Predictions of a model fitted to DFT for real and hypothetical materials (not simulated directly).

According to an ML model of a learned potential, amorphous Si$_{0.76}$Ta$_{0.24}$O$_x$ has a mass per unit volume of 3.36 g/cm3.
At the ML model of a learned potential level, amorphous germanium yttrium oxynitride (Ge$_{0.82}$Y$_{0.18}$O$_{1.228}$N$_{0.454}$) shows a mass per unit volume of 4.18 g/cm3.
At the ML model of a learned potential level, amorphous Te$_{0.59}$Si$_{0.29}$Se$_{0.12}$ shows a mass per unit volume of 4.18 g/cm3.
At the ML model of a learned potential level, amorphous Si$_{0.69}$Ga$_{0.25}$Te$_{0.06}$ shows a mass per unit volume of 4.14 g/cm3.
According to an ML model of a learned potential, amorphous silicon titanium oxynitride (Si$_{0.52}$Ti$_{0.48}$O$_{1.797}$N$_{0.135}$) has a mass per unit volume of 3.01 g/cm3.
At the ML model of a learned potential level, amorphous Si50Al39Ti6Y5 oxynitride with 24% N shows a mass per unit volume of 2.88 g/cm3.
At the ML model of a learned potential level, amorphous Si$_{0.44}$Mg$_{0.33}$Sr$_{0.23}$O$_x$ shows a mass per unit volume of 3.15 g/cm3.
According to an ML model of a learned potential, amorphous Te$_{0.53}$Se$_{0.47}$ has a mass per unit volume of 5.15 g/cm3.
At the ML model of a learned potential level, amorphous As6Ga2S92 shows a mass per unit volume of 2.15 g/cm3.
According to an ML model of a learned potential, amorphous Si$_{0.74}$Mg$_{0.15}$La$_{0.11}$O$_x$ has a mass per unit volume of 2.79 g/cm3.
According to an ML model of a learned potential, amorphous As34Sb15Te32Se19 has a mass per unit volume of 5.21 g/cm3.
At the ML model of a learned potential level, amorphous Ge$_{0.7}$Al$_{0.3}$O$_x$ shows a mass per unit volume of 3.20 g/cm3.